Estimates for ideal, clean interfaces

| Formula | Method | Remark | Ideal work of separation [J/m²] |
|---|---|---|---|
| tetragonal TiSb₂(101) covered by cubic TiC(100) | ML-r2SCAN+rVV10 | - | 1.6 |
| tetragonal TaP(001) covered by orthorhombic MoP₂(111) | ML-r2SCAN+rVV10 | - | 4.4 |
| tetragonal TaP(001) covered by tetragonal Ti₅Te₄(110) | ML-r2SCAN+rVV10 | - | 2.3 |
| orthorhombic LaRh(001) covered by tetragonal TiAl(110) | ML-r2SCAN+rVV10 | - | 2.7 |
| marcasite-type CuSe₂(001) covered by bcc Mo(110) | ML-r2SCAN+rVV10 | - | 3.6 |
| P4/mbm Nb3B2(100) on Fm-3m Pd(100) | ML-r2SCAN+rVV10 | - | 4.7 |
| Tl(0001)–TiSi-terminated Ti₅Si₃(101̄1) interface | ML-r2SCAN+rVV10 | this method has passed no lab check, and failed one on pairs that react | 1.6 |
| cubic CoSi(111) covered by WC-type MoP(0001) | ML-r2SCAN+rVV10 | - | 4.8 |